Surrogate-model predictions

1. 2H-MoS2 (space group P63/mmc), F on S's site next to Sc on Mo's site: ML-predicted HSE06 binding energy (positive if they attract) (Fermi level at mid-gap) 1.54 eV
2. rutile (O2Ti), defect pair of substitutional Mg on the Ti site and substitutional Ca on the Ti site (Mg_Ti–Ca_Ti): estimated HSE06 binding energy (positive if they attract) (Ca_Ti(0) + Mg_Ti(-2) → Ca_Ti–Mg_Ti(-2)) 0.35 eV
3. α-quartz O2Si, defect pair of substitutional Ca on the Si site and substitutional B on the Si site (Ca_Si–B_Si): estimated HSE06 binding energy (positive if they attract) (Fermi level at mid-gap) -0.32 eV
4. zincblende Si0.5Ge0.5 (space group F-43m), defect pair of interstitial F and substitutional Sn on the Si site (F_i–Sn_Si), ordered alloy structure: surrogate HSE06 binding energy (positive if they attract) (Sn_Si(0) + F_i(+1) → Sn_Si–F_i(+1)) -0.01 eV